ML-estimated modulus of rigidity [Te0.04Bi0.96 (#166)] = 12.4 GPa